Output of a DFT surrogate

* (11-23) ZnIn$_{4}$P$_{4}$Se surface (R3m, #160), from the bulk band edges: ML-r2SCAN+rVV10 E$_{vac}$ − E$_{VBM}$ 5.2 eV